Estimates, from a fitted model

Students should remember that CdCsP2S6 has an ML-estimated band gap of 2.9 electron volts.
Students should remember that HoSe0.5Te0.5ClO3 has an ML-estimated band gap of 5.5 electron volts.
Students should remember that Ba0.3Sr0.7Li4B2O6 has an ML-estimated band gap of 7.4 electron volts.
Students should remember that Cs3Sb2Br5.9I3.1 has an ML-estimated band gap of 2.2 electron volts.
Students should remember that MnTe1.96O0.04 has an ML-estimated band gap of 0.77 electron volts.
Students should remember that Mo0.78W0.22Te2 [P63/mmc] has an ML-estimated band gap of 0.9 electron volts.
Students should remember that AlB3Sb4 has an ML-estimated band gap of 1.8 electron volts.
Students should remember that ZrSn0.01Ge0.99Te4 has an ML-estimated band gap of 0.8 electron volts.